crystal & symmetry & case & method & remark & result \\
\hline
YPtAuPd & F-43m & (3 1 1) surface & ML-r2SCAN+rVV10 & - & surface energy 1.54 J/m2 \\
Mg$_3$W/amorphous Al$_2$O$_3$ & - & - & ML-DFT-r2SCAN & a learned potential made the glass; this method failed a lab check & effective work function 3.40 eV \\
LaTiMg & P4/nmm & (0 0 1) surface & ML-BEEF-vdW, on RPBE's structures & - & adsorption energy of O by BEEF-vdW -2.70 eV \\
BaAs$_2$N$_4$ & P-1 & - & ML-DFT-r2SCAN & - & mean electron mass 0.58 m_e \\
LiBiCdGeTe$_4$ & Pmmm & - & ML-r2SCAN+rVV10 & - & estimated band gap 0.19 eV \\
Ba3Ca3V2O10 & P-1 & - & ML-PBEsol+U & - & static permittivity 24.4 \\
bilayer NbMoS4 & - & - & ML-r2SCAN+rVV10 & this method failed a lab check & work of separation 0.379 J/m² \\
TbAlGe6N10 & P21 & temperature: 300 & ML-r2SCAN+rVV10 & - & mean lattice thermal conductivity with one isotope of each element at 300 K by the Boltzmann equation in r2SCAN 6.8 W/(m K) \\